Surrogate-model predictions

NiAl(110) on YPO4(100) (zircon structure) / surrogate r2SCAN+rVV10 (remark: this method failed a lab check: a work of adhesion's change between two substrates) / work of separation: 0.7 J/m²
MoS2(0001) [R3m] grown on KNO3(11-20) [R3m] / surrogate r2SCAN+rVV10 / work of separation: 0.2 J/m²
TaSi2(0001) [P6_422] grown on Ti3AlC(100) [Pm-3m] / surrogate r2SCAN+rVV10 / work of separation: 4.1 J/m²
I41/a CaMoO4(001) on P63/m Si3N4(10-10) / surrogate r2SCAN+rVV10 / work of separation: 1.4 J/m²
P42/mnm IrO2(101) on Pm-3m SrMnO3(111) / surrogate r2SCAN+rVV10 (remark: this method failed a lab check: work of separation) / work of separation: 2.3 J/m²
TbMg(110) [Pm-3m] grown on W(111) [Im-3m] / surrogate r2SCAN+rVV10 / work of separation: 3.2 J/m²
YPt3(100) [Pm-3m] grown on BaCu2S2(100) [Pnma] / surrogate r2SCAN+rVV10 (remark: this method failed a lab check: work of separation) / work of separation: 2.4 J/m²
P213 PdGa(110) on Im-3m Na(110) / surrogate r2SCAN+rVV10 / work of separation: 1.5 J/m²
P31c Si3N4(10-10) on P-43m Cu3VS4(110) / surrogate r2SCAN+rVV10 / work of separation: 1.5 J/m²
YAg(111) [Pm-3m] grown on VTc(111) [Pm-3m] / surrogate r2SCAN+rVV10 / work of separation: 3.4 J/m²
Fm-3m LaMg3(100) on I4/mmm NbGa3(112) / surrogate r2SCAN+rVV10 / work of separation: 2.3 J/m²
DyH2(111) [Fm-3m] grown on Ti2C(111) [Fd-3m] / surrogate r2SCAN+rVV10 / work of separation: 2.9 J/m²